These calculated values have been blurred a little, so none is exact

diamond cubic Si (Fd-3m), C on Si's site next to interstitial Li by approximate DFT-HSE06 -> binding energy of the complex (energy released on pairing) for neutral pair from neutral constituents -0.36 eV
polar orthorhombic HfO₂ (#29), vacancy on the O sublattice complexed with a vacancy on the Hf sublattice by approximate DFT-HSE06 (remark: v_Hf(-4) may not be converged; v_Hf can rearrange into a lower defect) -> binding energy of the complex (energy released on pairing) for V_Hf[-4] + V_O[+2] → (V_Hf-V_O)[-2] 2.99 eV